Estimates for ideal, clean interfaces

[ML-r²SCAN+rVV10] orthorhombic GeSe (001) deposited on cubic TlCl (110): work of separation W_sep = 0.28 J/m^2
[ML-r²SCAN+rVV10] cubic HgPo (100) deposited on tetragonal CoPt (101): work of separation W_sep = 2.11 J/m^2
[ML-r²SCAN+rVV10] cubic CsPbCl3 (100) deposited on trigonal Nd2O2Se (01-11): work of separation W_sep = 0.62 J/m^2
[ML-r²SCAN+rVV10] TaN-ended Ta2N (10−11) with a RuAl (110) overlayer (remark: this method has passed no lab check, and failed one on pairs that react): work of separation W_sep = 3.35 J/m^2